compound, space group, case, functional, remark, result
CaLu4HfPt3O14, C2/c, La on the Hf site (La_Hf), ML-DFT-HSE06, further charges may be stable, (0/+1) charge transition level above the VBM 0.3 eV
(11-20)-oriented Sc2ZrWRu4 surface, R-3m, -, ML-DFT-r2SCAN, -, E_vac − EF 4.2 eV